Crystal & Space group & System & Theory & E$_{mig}$ [eV] \\
\hline
LiCaVO4 & I-4 & O migration by the vacancy mechanism, charge: -2, path: the easiest & ML-HSE06 on a learned potential's paths & 0.54 \\
PbRu$_{3}$O$_{8}$ & Immm, orthorhombic & oxygen vacancy migration, path: the easiest & ML-r2SCAN on a learned potential's paths & 1.29 \\
Nb$_{5}$Si$_{3}$B$_{2}$ & Pmmm, orthorhombic & silicon vacancy migration, path: the easiest & ML-r2SCAN on a learned potential's paths & 1.03 \\
MgS & P6$_{3}$mc, hexagonal & interstitial magnesium (Mg$_\text{i}$) diffusion, ion charge: 2, path: the easiest & ML-HSE06 on a learned potential's paths & 0.86 \\
SnSr$_{4}$O$_{6}$ & R-3c, rhombohedral & strontium vacancy migration, ion charge: 2, path: the easiest & ML-HSE06 on a learned potential's paths & 1.33 \\
Al$_{2}$Ca$_{3}$Ge$_{2}$ & Immm, orthorhombic & interstitial calcium (Ca$_\text{i}$) diffusion, path: the easiest & ML-r2SCAN on a learned potential's paths & 0.24 \\
CrPt6In & P4/mmm & Pt migration by the interstitial mechanism, path: the easiest & ML-r2SCAN on a learned potential's paths & 0.73 \\
Cs$_9$TaAs$_8$I$_6$ & P4 & tantalum vacancy migration, ion charge: 2, path: the easiest & ML-r2SCAN+rVV10 on a learned potential's paths & 1.80 \\
Zn$_{6}$Sn$_{3}$Te$_{2}$Ir$_{9}$ & P4/m, tetragonal & iridium vacancy migration, path: the easiest & ML-r2SCAN on a learned potential's paths & 2.55 \\
Nb$_{2}$CuO$_{6}$ & P2/m, monoclinic & copper vacancy migration, ion charge: 2, path: the easiest & ML-r2SCAN+U on a learned potential's paths & 1.35 \\
Ni$_{2}$BaSi$_{2}$ & I4/mmm, tetragonal & interstitial silicon (Si$_\text{i}$) diffusion, path: the easiest & ML-r2SCAN on a learned potential's paths & 0.84 \\
PdZn$_{6}$O$_{8}$ & Fm-3m, cubic & oxygen vacancy migration, ion charge: -2, path: the easiest & ML-HSE06 on a learned potential's paths & 1.35 \\